Approximate values from a learned model

With ML-r2SCAN meta-GGA, we obtain for a (1 0 0)-oriented surface of ScSbO4 [Cmmm] a surface formation energy of 1.1 J/m².